Estimates, from a fitted model

For each compound: ML-estimated bandgap [electron volts]; ML-estimated thermal conductivity k [W/m·K]; ML-estimated ΔH_f [eV per atom]
K2Tl2B10O17 3.9 2.18 -2.45
Y2CuPdSe6 0.75 1.58 -1.15
FeTe0.7S0.3 (P4/nmm) 0.54 3.17 -0.26
Ga3TlSe5 2.3 0.73 -0.71
MnNb2V2O11 1.7 2.02 -2.58
InTeGe 0.70 5.1 -0.28
Fe2Si0.97Br0.03O4 3.3 2.89 -2.19
LiZn2Ga0.94Bi0.06O4 3.7 10.0 -2.04
Nd0.48Lu0.52VO4 3.6 6.3 -3.14
Li0.25Cs0.75Br 6.8 0.53 -2.04
ZnHg3S1.9Se0.1Cl4 2.5 0.411 -0.81
K6Mn(TeO5)2 2.4 1.78 -1.79
BrO2 3.4 3.15 0.04
Cd2PrVO6 2.9 1.86 -2.39
Cd0.65Zn0.35O 2.7 6.8 -1.46
Sn0.38Ge0.62Se 1.0 0.91 -0.37